Values estimated by a neural network for real and hypothetical materials (not first-principles results).

We ran ML-r²SCAN+rVV10 on CrTa2F12 [P-1] and found that its predicted minimum direct band gap is 1.39 eV.
We ran ML-HSE06 hybrid DFT on MgAl2Si10O24 [P1] and found that its predicted minimum direct band gap is 6.56 eV.
We ran ML-HSE06 hybrid DFT on Fr2Li2Cd2Se3S [Cmmm] and found that its predicted minimum direct band gap is 2.72 eV.
When Sc3AlAg2Cl2O12 [P63/mcm] is calculated with ML-r²SCAN+rVV10, the predicted minimum direct band gap is 2.13 eV.
We ran ML-r2SCAN meta-GGA on SrBe6ON4 [C2/c] and found that its predicted minimum direct band gap is 3.93 eV.
When La3RbSiS7 [P63] is calculated with ML-r2SCAN meta-GGA, the predicted minimum direct band gap is 2.66 eV.
When NaMnHSb3O10 [P-1] is calculated with ML-r²SCAN+U, the predicted minimum direct band gap is 1.38 eV.
When TiTa2O7 [I-4m2] is calculated with ML-r²SCAN+rVV10, the predicted minimum direct band gap is 2.59 eV.
We ran ML-HSE06 hybrid DFT on Rb3Tl4Co3Mo12O48 [I-42d] and found that its predicted minimum direct band gap is 3.18 eV.
We ran ML-HSE06 hybrid DFT on Rb5CdAsH4 [P21/m] and found that its predicted minimum direct band gap is 2.12 eV.
When TiB31CN31 [R3m] is calculated with ML-GW (G0W0 from r²SCAN), the predicted minimum direct band gap is 4.85 eV.
We ran ML-HSE06 hybrid DFT on Pt3TiO8 [R-3m] and found that its predicted minimum direct band gap is 2.98 eV.
We ran ML-HSE06 hybrid DFT on K4Zn16SbH33 [P21] and found that its predicted minimum direct band gap is 3.38 eV.
When Ta3SIBr3O3 [P3m1] is calculated with ML-HSE06 hybrid DFT, the predicted minimum direct band gap is 1.30 eV.
When Ba2Sr2Sb3 [C2/m] is calculated with ML-HSE06 hybrid DFT, the predicted minimum direct band gap is 1.14 eV.
We ran ML-r²SCAN+rVV10 on Fr2AgAs [Cmcm] and found that its predicted minimum direct band gap is 1.09 eV.
When CsRb2Mg6Tl3F18 [Fm-3m] is calculated with ML-r2SCAN meta-GGA, the predicted minimum direct band gap is 5.21 eV.
We ran ML-HSE06 hybrid DFT on Ca2GaSnN3 [Cmc21] and found that its predicted minimum direct band gap is 2.24 eV.
When Mo2FeScO6 [C2/c] is calculated with ML-HSE06 hybrid DFT, the predicted minimum direct band gap is 2.22 eV.
We ran ML-HSE06 hybrid DFT on Rb3Sc3ZrSe8 [R-3m] and found that its predicted minimum direct band gap is 1.90 eV.
We ran ML-HSE06 hybrid DFT on CuMn3Sn2(PO4)6 [P1] and found that its predicted minimum direct band gap is 2.16 eV.
We ran ML-r²SCAN+U on Al2TeWO10 [Pnnm] and found that its predicted minimum direct band gap is 2.85 eV.
When Ba2Fe(AsO4)F2 [Cmcm] is calculated with ML-r²SCAN+U, the predicted minimum direct band gap is 2.09 eV.
When Ti2ON2 [Ibca] is calculated with ML-HSE06 hybrid DFT, the predicted minimum direct band gap is 2.04 eV.
When In2ZrS5 [C2/m] is calculated with ML-r²SCAN+rVV10, the predicted minimum direct band gap is 1.47 eV.
We ran ML-HSE06 hybrid DFT on NaVTeO6 [P-31c] and found that its predicted minimum direct band gap is 3.07 eV.
We ran ML-r2SCAN meta-GGA on KRbGdTaO5 [P4/nmm] and found that its predicted minimum direct band gap is 3.47 eV.
When SrAgP [Cmcm] is calculated with ML-r²SCAN+rVV10, the predicted minimum direct band gap is 0.46 eV.
We ran ML-r²SCAN0 on Gd6Ho8O12(O2)3 [P21/c] (remark: 4f levels left out) and found that its predicted minimum direct band gap is 1.86 eV.
We ran ML-HSE06 hybrid DFT on BiCuTeO6 [P2/c] and found that its predicted minimum direct band gap is 1.82 eV.
We ran ML-r2SCAN meta-GGA on MgNi3O4 [P-42m] and found that its predicted minimum direct band gap is 1.47 eV.
When Li3VO(O2)2 [P-1] is calculated with ML-HSE06 hybrid DFT, the predicted minimum direct band gap is 4.04 eV.